Estimated by a model fitted to DFT

Q: What does ML-r2SCAN+rVV10 give for hexagonal zinc sulfide (10-10) [4H polytype] covered by tantalum monoboride (111) (remark: this method failed a lab check: work of separation)?
A: The work of separation is 1.5 J/m².

Task: estimate the ML-r2SCAN+rVV10 result for rubidium azide (101) covered by TaNi2(001) (remark: this method failed a lab check: work of separation).
Answer: work of separation 0.67 J/m²

Task: estimate the ML-r2SCAN+rVV10 result for Bi2In4S9(001) covered by potassium zinc fluoride (110).
Answer: work of separation 0.76 J/m²

Q: What does ML-r2SCAN+rVV10 give for AuSn(0001) covered by gallium(001)?
A: The work of separation is 2.25 J/m².

Q: What does ML-r2SCAN+rVV10 give for Pmmn Cu3Al(100) on Pnma InSbS3(001) (remark: this method failed a lab check: work of separation)?
A: The work of separation is 1.02 J/m².

Task: estimate the ML-r2SCAN+rVV10 result for Ba2Nb5O9(001) covered by tungsten carbide (10-10).
Answer: work of separation 2.79 J/m²

Q: What does ML-r2SCAN+rVV10 give for rubidium hexachloroplatinate (111) covered by Pt6Si5(001) (remark: this method failed a lab check: work of separation)?
A: The work of separation is 0.66 J/m².

Task: estimate the ML-r2SCAN+rVV10 result for manganese antimonide (10-10) covered by BaNb7O9(001).
Answer: work of separation 0.73 J/m²

Q: What does ML-r2SCAN+rVV10 give for Pd2B(110) covered by platinum(110)?
A: The work of separation is 3.36 J/m².

Q: What does ML-r2SCAN+rVV10 give for PZT 50/50 (110) [perovskite (100)] covered by LuPd(111) (remark: this method failed a lab check: work of separation)?
A: The work of separation is 2.48 J/m².

Task: estimate the ML-r2SCAN+rVV10 result for RuAl(110) on WB(110) (α-MoB structure) (remark: this method has passed no lab check, and failed one on pairs that react).
Answer: work of separation 4.05 J/m²

Task: estimate the ML-r2SCAN+rVV10 result for Pbcn W2C(101) on Imm2 SrSi6N8(110) (remark: this method failed a lab check: work of separation).
Answer: work of separation 3.79 J/m²

Q: What does ML-r2SCAN+rVV10 give for iron monostannide (20-21) covered by titanium diselenide (0001)?
A: The work of separation is 0.81 J/m².

Q: What does ML-r2SCAN+rVV10 give for scandium monosilicide (111) covered by MgPd(110)?
A: The work of separation is 2.31 J/m².

Task: estimate the ML-r2SCAN+rVV10 result for lead tetrafluoride (001) covered by dimolybdenum nitride (001) (remark: this method failed a lab check: work of separation).
Answer: work of separation 5.37 J/m²

Task: estimate the ML-r2SCAN+rVV10 result for nickel ditelluride (0001) covered by lanthanum hexaboride (111).
Answer: work of separation 0.7 J/m²